rhombohedral strontium indium rhodium oxide (Sr<sub>3</sub>InRhO<sub>6</sub>) (R-3c), Ho-for-Sr substitution by ML-DD-RSH-CAM (remark: further charges may be stable; 4f levels left out) => ε(0/+) − E<sub>v</sub> 3.56 eV